Estimated by a model fitted to DFT

{"formula": "rock-salt MgO", "case": "Ag_Mg-Li_i complex", "xc": "ML-HSE06", "remark": "shallow levels aren't counted", "energy of the +2/+1 transition below the conduction band bottom [eV]": 6.24}
{"formula": "β-Si3N4", "case": "Mg on Si's site next to interstitial C", "xc": "estimated HSE06", "remark": "shallow levels aren't counted", "transition level below conduction band (0/-1) [eV]": 3.52}
{"formula": "ZnSe", "sg": "F-43m", "case": "Mn(i), q = 0, zinc-blende", "xc": "ML-predicted r2SCAN", "activation energy for migration [eV]": 0.42}
{"formula": "Si2N2O", "sg": "Cmc21", "case": "Fe_Si-H_i pair", "xc": "ML-predicted HSE06", "binding energy for Fe_Si(-1) + H_i(0) → Fe_Si–H_i(-1) [eV]": 2.3}
{"formula": "tetragonal ZrO2", "case": "+4 state of diffusing Ti interstitials", "xc": "ML-predicted r2SCAN", "activation energy for migration [eV]": 2.15}
{"formula": "wurtzite BeO", "case": "single N atom replacing O immediately neighbouring one Cl atom in an interstitial position", "xc": "ML-predicted HSE06", "binding energy, neutral complex from neutral partners [eV]": 4.79}
{"formula": "rhombohedral LaAlO3", "case": "first-neighbour pair formed by one Zn atom in place of a host Al atom and a single Sr atom replacing La", "xc": "estimated HSE06", "remark": "shallow levels aren't counted", "location of ε(0/-1) above the valence band edge [eV]": 0.66}
{"formula": "4H-SiC", "case": "Si_C-Ni_i pair", "xc": "estimated HSE06", "remark": "shallow levels aren't counted", "transition level for +2/+1 relative to the VBM [eV]": 0.65}
{"formula": "rutile TiO2", "case": "nearest-neighbor pair of an extra, interstitial Cu atom and Ag at a Ti site", "xc": "ML-HSE06", "remark": "shallow levels aren't counted", "transition level above valence band (-2/-3) [eV]": 3.31}
{"formula": "HfO2", "sg": "Pca21", "case": "Lu on Hf's site next to Zr on Hf's site", "xc": "ML-HSE06", "remark": "shallow levels aren't counted", "E(0/-1) − E_VBM [eV]": 0.56}
{"formula": "beta-Ga2O3", "case": "substitutional carbon on the gallium sublattice next to carbon at a gallium site", "xc": "ML-estimated HSE06", "energy released by the reaction C_Ga(+1) + C_Ga(+1) + 3 e⁻ → C_Ga–C_Ga(-1) [eV]": 2.11}
{"formula": "HfZrO4", "case": "interstitial Fe atom in the +2 charge state, ordered ferroelectric", "xc": "ML-r2SCAN", "migration barrier [eV]": 2.33}
{"formula": "germanium", "case": "B on Ge's site next to interstitial F", "xc": "ML-estimated HSE06", "remark": "shallow levels aren't counted", "transition level above valence band (0/-2) [eV]": 0.58}
{"formula": "B3 AlAs", "case": "C on Al's site next to In on Al's site", "xc": "ML-estimated HSE06", "remark": "shallow levels aren't counted", "(0/-1) level measured from the valence band maximum [eV]": 1.62}
{"formula": "α-Al2O3", "case": "Al monovacancy adjacent to interstitial O", "xc": "ML-estimated HSE06", "remark": "shallow levels aren't counted", "thermodynamic charge transition level (+2/+1) from the valence band [eV]": 0.71}
{"formula": "α-quartz GeO2", "sg": "P3121", "case": "complex of the Br-on-O substitution and F at a site normally held by O at nearest-neighbour separation", "xc": "ML-HSE06", "binding energy of the complex formed via Br_O(+1) + F_O(-1) → Br_O–F_O(0) [eV]": 1.65}
{"formula": "zinc-blende BAs", "case": "In substituting for B as a nearest neighbour of substitutional Re on the B site", "xc": "ML-predicted HSE06", "defect-pair binding energy for In_B(0) + Re_B(0) → In_B–Re_B(0) [eV]": 0.11}
{"formula": "wurtzite AlN", "case": "complex of Mg replacing an Al atom and Nb on the Al site", "xc": "surrogate HSE06", "binding energy for E_F pinned at mid-gap [eV]": 1.13}
{"formula": "Si", "sg": "Fd-3m", "case": "lithium hopping via vacancies, diamond-cubic, on Si's site, paired with a vacancy of Si, charge +1", "xc": "ML-predicted HSE06", "migration barrier [eV]": 1.46}
{"formula": "ZrSiO4", "sg": "I41/amd", "case": "nearest-neighbour pair of a vacancy left by a missing O atom and Sr at a site normally held by Si", "xc": "ML-predicted HSE06", "binding energy (attraction positive) for Sr_Si(-2) + v_O(0) → Sr_Si–v_O(-2) [eV]": 1.2}
{"formula": "alpha-CaF2", "case": "Hf on Ca's site next to interstitial Mn", "xc": "ML-predicted HSE06", "remark": "shallow levels aren't counted", "CBM-referenced depth of ε(+4/+3) [eV]": 5.78}
{"formula": "SnO2", "sg": "P42/mnm", "case": "Ta in interstitial configuration with charge +2, rutile", "xc": "ML-estimated HSE06", "migration barrier [eV]": 1.68}
{"formula": "bixbyite In2O3", "sg": "Ia-3", "case": "nearest-neighbor pair of a tungsten atom occupying an indium site and antimony in place of one indium atom", "xc": "estimated HSE06", "pair binding energy (Sb_In(+2) + W_In(+3) + e⁻ → Sb_In–W_In(+4)) [eV]": -1.26}
{"formula": "C", "sg": "Fd-3m", "case": "Ag interstitial in charge state 0, diamond-cubic", "xc": "estimated r2SCAN", "diffusion barrier [eV]": 2.04}
{"formula": "zinc-blende GaAs", "sg": "F-43m", "case": "single Ta atom replacing Ga adjacent to C on the As sublattice", "xc": "ML-predicted HSE06", "remark": "shallow levels aren't counted", "charge transition level (0/-1) below the conduction band minimum [eV]": 0.11}
{"formula": "ZB InP", "case": "As_In substitutional defect adjacent to the Ga-on-In substitution", "xc": "ML-HSE06", "remark": "shallow levels aren't counted", "transition level above valence band (+1/0) [eV]": 0.89}
{"formula": "α-quartz SiO2", "case": "N_O-Si_O complex", "xc": "ML-predicted HSE06", "remark": "shallow levels aren't counted", "0/-1 charge-state transition energy above the VBM [eV]": 4.65}
{"formula": "zinc-blende ZnS", "case": "interstitial As atoms with charge +3", "xc": "ML-estimated r2SCAN", "migration energy [eV]": 1.34}
{"formula": "c-BN", "case": "silicon at a nitrogen site beside carbon replacing a boron atom", "xc": "surrogate HSE06", "remark": "shallow levels aren't counted", "+1/0 charge-state transition energy above the VBM [eV]": 1.3}
{"formula": "2H-WSe2", "sg": "P63/mmc", "case": "first-neighbour pair formed by a single Ti atom replacing W and Be occupying one W site", "xc": "ML-estimated HSE06", "binding energy with the Fermi level at mid-gap [eV]": 0}
{"formula": "crystalline InGaZnO4, with Ga and Zn ordered in rows", "case": "Ge occupying one Ga site directly beside Ta on the In sublattice", "xc": "ML-predicted HSE06", "neutral-state association energy [eV]": -0.5}
{"formula": "CdTe", "sg": "F-43m", "case": "interstitial N atoms [-1], zinc-blende", "xc": "estimated r2SCAN", "migration barrier [eV]": 0.93}